Estimates for ideal, clean interfaces

Q: What does ML-estimated r2SCAN+rVV10 give for Fd-3m YPt2(110) on P-6m2 MoP(10-11)?
A: The work of separation W_sep is 3.21 J m-2.

Q: What does ML-estimated r2SCAN+rVV10 give for VNi3 (001) covered by YPt2 (110)?
A: The work of separation W_sep is 4.07 J m-2.

Task: estimate the ML-estimated r2SCAN+rVV10 result for NaTmS2 (10-14) covered by SrTiO3 (100).
Answer: work of separation W_sep 1.73 J m-2

Q: What does ML-estimated r2SCAN+rVV10 give for Rb2SnCl6 (110) covered by DyH2 (110) (remark: this method failed a lab check: work of separation)?
A: The work of separation W_sep is 1.11 J m-2.

Task: estimate the ML-estimated r2SCAN+rVV10 result for Pm-3m TlBr(100) on Fm-3m BaTe(100).
Answer: work of separation W_sep 0.29 J m-2

Q: What does ML-estimated r2SCAN+rVV10 give for Pm-3m ScRh3(100) on P42/mnm SnO2(100) (remark: this method failed a lab check: work of separation)?
A: The work of separation W_sep is 2.95 J m-2.

Q: What does ML-estimated r2SCAN+rVV10 give for RuO2 (101) covered by MoB (001)?
A: The work of separation W_sep is 2.98 J m-2.

Q: What does ML-estimated r2SCAN+rVV10 give for LaInO3 (100) covered by Rb2O (110)?
A: The work of separation W_sep is 1.17 J m-2.

Q: What does ML-estimated r2SCAN+rVV10 give for I4/mmm In(110) on P4/mmm TaRu(111)?
A: The work of separation W_sep is 3.2 J m-2.

Q: What does ML-estimated r2SCAN+rVV10 give for the Ce (001)/Sr-terminated SrHfO3 (010) interface (remark: this method failed a lab check: a work of adhesion's change between two substrates)?
A: The work of separation W_sep is 1.28 J m-2.

Task: estimate the ML-estimated r2SCAN+rVV10 result for Fm-3m Cu(100) on P2/c Lu2WO6(001) (remark: this method failed a lab check: work of separation).
Answer: work of separation W_sep 1.25 J m-2

Q: What does ML-estimated r2SCAN+rVV10 give for ScNi2 (110) covered by VTc (110)?
A: The work of separation W_sep is 4.62 J m-2.

Q: What does ML-estimated r2SCAN+rVV10 give for W2C (101) covered by ZrSi2 (010)?
A: The work of separation W_sep is 4.68 J m-2.

Q: What does ML-estimated r2SCAN+rVV10 give for hexagonal BN (0001) covered by ZnTiO3 (0001)?
A: The work of separation W_sep is 0.55 J m-2.

Task: estimate the ML-estimated r2SCAN+rVV10 result for BaF2 (110) covered by YbIn (110) (remark: this method failed a lab check: work of separation).
Answer: work of separation W_sep 0.8 J m-2

Task: estimate the ML-estimated r2SCAN+rVV10 result for the Tl (0001)/CoSi (110) interface (remark: this method has passed no lab check, and failed one on pairs that react).
Answer: work of separation W_sep 1.31 J m-2

Q: What does ML-estimated r2SCAN+rVV10 give for Pm-3n Nb3Sn(110) on Fd-3m MgIn2S4(100) (remark: this method failed a lab check: work of separation)?
A: The work of separation W_sep is 3.15 J m-2.

Q: What does ML-estimated r2SCAN+rVV10 give for Rb2PbCl6 (111) covered by RbLaS2 (0001)?
A: The work of separation W_sep is 0.42 J m-2.

Q: What does ML-estimated r2SCAN+rVV10 give for the Zn (0001)/Hf-terminated HfB2 (0001) interface (remark: this method has passed no lab check, and failed one on pairs that react)?
A: The work of separation W_sep is 3.13 J m-2.

Q: What does ML-estimated r2SCAN+rVV10 give for Co2FeAl (110) covered by TaNi3 (010)?
A: The work of separation W_sep is 4.39 J m-2.

Q: What does ML-estimated r2SCAN+rVV10 give for LiF (100) covered by MoB (001) (remark: this method failed a lab check: work of separation)?
A: The work of separation W_sep is 0.29 J m-2.

Q: What does ML-estimated r2SCAN+rVV10 give for NaMgF3 (010) covered by NbB2 (0001) (remark: this method failed a lab check: work of separation)?
A: The work of separation W_sep is 1 J m-2.

Q: What does ML-estimated r2SCAN+rVV10 give for CuMnAs (001) covered by ZrRu (100)?
A: The work of separation W_sep is 3.81 J m-2.

Task: estimate the ML-estimated r2SCAN+rVV10 result for FeRh (111) covered by Ir4Si5 (100).
Answer: work of separation W_sep 3.61 J m-2